* ordered RaTe<sub>0.5</sub>S<sub>0.5</sub> (space group R-3m, no. 166), S<sub>Te</sub> defect: ML-r2SCAN with HSE06 band edges (remark: further charges may be stable) acceptor level (-/0) above E<sub>v</sub> 2.85 eV
* ordered Mg<sub>0.9375</sub>Zn<sub>0.0625</sub>S (space group P-42m, no. 111): ML-DFT-r2SCAN rigidity modulus 22.5 GPa
* Al2Si4O11 (space group P-1), P on Si's site, in the growth that favours it most: ML-r2SCAN+rVV10 with HSE06 band edges (remark: further charges may be stable) E<sub>form</sub> (E<sub>F</sub> at midgap) 0.77 eV
* BaSe (110) surface (space group I4<sub>1</sub>md, no. 109): ML-DFT-r2SCAN γ<sub>surf</sub> 0.47 J m⁻²
* junction between lead titanate and lead metagermanate grown on CaZrO<sub>3</sub>(001): an ML model of a dielectric-dependent hybrid with spin–orbit coupling (remark: this method failed a lab check) barrier height for holes going from PbTiO<sub>3</sub> to PbGeO<sub>3</sub> 0.29 eV
* YBiHgO<sub>4</sub> (space group C2/m, no. 12): ML-DFT-r2SCAN (remark: without LO-TO splitting) highest phonon wavenumber at q = 0 (without LO–TO splitting) 625 cm^-1
* Pd<sub>2</sub>Ge/silicon(001) stack: ML-r2SCAN with HSE06 band edges (remark: this method failed a lab check) Φ<sub>Bn</sub> 0.58 eV
* AgSbSe<sub>2</sub> (space group C2/c, no. 15), Va<sub>Se</sub> defect, at the chemical potential limit most favorable to the defect: ML-r2SCAN with HSE06 band edges (remark: further charges may be stable) E<sub>form</sub> (E<sub>F</sub> at midgap) 1.14 eV
* Rb5AuO2Te (space group P4/mmm), Te-on-Au antisite defect: an ML model of the study of a defect (r2SCAN, against HSE06's band edges) (remark: further charges may be stable) defect formation energy E<sub>f</sub> (E<sub>F</sub> at midgap, most favorable chemical potentials) 1.73 eV
* HgBe<sub>3</sub>Te<sub>4</sub> (space group I-42m, no. 121): ML-r2SCAN and r2SCAN+rVV10 electronic dielectric constant 8.1
* amorphous Al<sub>0.85</sub>Ti<sub>0.11</sub>Hf<sub>0.04</sub>O<sub>1.575</sub>: ML-r2SCAN+rVV10 (remark: a learned potential made the glass) elastic modulus (E) 161 GPa
* junction between Hg<sub>0.5</sub>Zn<sub>0.5</sub>S<sub>0.625</sub>Te<sub>0.375</sub> and In<sub>x</sub>Al<sub>1−x</sub>As (x = 0.3125) grown on InP(001): ML-HSE06 with spin–orbit coupling (remark: this method failed a lab check) barrier height for holes going from Hg<sub>0.5</sub>Zn<sub>0.5</sub>S<sub>0.625</sub>Te<sub>0.375</sub> to In<sub>0.3125</sub>Al<sub>0.6875</sub>As 0.01 eV
* CaBi<sub>6</sub>V<sub>4</sub>O<sub>20</sub> (space group P-1, no. 2), Sn<sub>Bi</sub> defect, at the chemical potential limit most favorable to the defect: ML-r2SCAN with HSE06 band edges (remark: further charges may be stable) E<sub>form</sub> (E<sub>F</sub> at midgap) 1.08 eV
* YRh/β-Ga<sub>2</sub>O<sub>3</sub>(100) stack: ML-r2SCAN with HSE06 band edges (remark: this method failed a lab check) Φ<sub>Bn</sub> 0.07 eV
* Mg0.0625Cd0.125Zn0.8125O/GaN on ZnO(10−10): ML-HSE06 with spin–orbit coupling (remark: this method failed a lab check) barrier height for holes going from Mg<sub>0.0625</sub>Cd<sub>0.125</sub>Zn<sub>0.8125</sub>O to GaN 0.01 eV
* Al<sub>2</sub>RuGa (space group P4/mmm, no. 123): ML-DFT-r2SCAN bulk modulus B 143 GPa
* Rh<sub>2</sub>InSi (331) surface (space group Fm-3m, no. 225): ML-DFT-r2SCAN WF 4.53 eV
* Zn3In2Te6 (space group R3): ML-r2SCAN+rVV10 rigidity modulus 18.9 GPa
* calcium cyanamide (11-20)/samarium oxysulfide (01-11) heterostructure: ML-r2SCAN+rVV10 with HSE06 band edges (remark: 4f levels left out) barrier height for holes going from CaCN<sub>2</sub> to Sm<sub>2</sub>O<sub>2</sub>S 0.01 eV
* PdCu/zinc selenide (001) stack: ML-r2SCAN with HSE06 band edges (remark: this method failed a lab check) Φ<sub>Bn</sub> 1.23 eV
* RuAl(110) on YVO4(100) (zircon structure): ML-r2SCAN+rVV10 with HSE06 band edges Φ<sub>Bn</sub> 0.41 eV
* amorphous SiO2/HfO2 with an oxide layer of 75% Gd and 25% Ga: ML-DFT-r2SCAN (remark: a learned potential made the glass; this method failed a lab check; the HfO2 is largely crystalline) V<sub>th</sub> shift -0.345 V
* Rh-doped Cu at 550 K: ML-DFT-r2SCAN GB segregation free energy -0.13 eV
* YHf2VO8 (space group I222): ML-DFT-r2SCAN lattice contribution to the thermal conductivity at 300 K (directional average, single isotope per element, r2SCAN + BTE) 2.81 W m-1 K-1
* junction between In<sub>x</sub>Ga<sub>1−x</sub>P (x = 0.5) and In<sub>0.625</sub>Al<sub>0.375</sub>As<sub>0.8125</sub>P<sub>0.1875</sub> grown on InP(001): ML-HSE06 with spin–orbit coupling (remark: this method failed a lab check) barrier height for electrons going from In<sub>0.5</sub>Ga<sub>0.5</sub>P to In<sub>0.625</sub>Al<sub>0.375</sub>As<sub>0.8125</sub>P<sub>0.1875</sub> -0.06 eV
* Ca3BaSrAu4As (space group R3m): ML-r2SCAN+rVV10 formation energy -0.89 eV atom⁻¹
* La<sub>3</sub>Ta<sub>5</sub>Zn<sub>5</sub>NiPt<sub>8</sub> (105) surface (space group P4/mmm, no. 123): ML-DFT-r2SCAN WF 3.92 eV
* Mg<sub>2</sub>Sc<sub>3</sub>In<sub>4</sub>Ga<sub>3</sub>Se<sub>17</sub> (space group P-1, no. 2): ML-r2SCAN+rVV10 (remark: without LO-TO splitting) highest phonon wavenumber at q = 0 (without LO–TO splitting) 313 cm^-1
* Ti<sub>2</sub>Ge (space group Pnma, no. 62): ML-DFT-r2SCAN (remark: without LO-TO splitting) highest phonon wavenumber at q = 0 (without LO–TO splitting) 320 cm^-1
* aluminum fluoride (0001)/calcium monophosphide (10-10) junction: ML-r2SCAN+rVV10 (remark: this method failed a lab check) work per unit area to separate the interface into two free surfaces 1.73 J m⁻²
* largely disordered Ca<sub>3</sub>Ni gate on a-HfO<sub>2</sub>, with 7 O/nm² at the interface: ML-DFT-r2SCAN (remark: a learned potential made the glass; this method failed a lab check) effective work function 3.37 eV
* interface between a-NdYO<sub>3</sub> and 4H-SiC: ML-r2SCAN with hybrid band edges (remark: a learned potential made the glass; this method failed a lab check; 4f levels left out) conduction band offset (barrier for electrons) -0.17 eV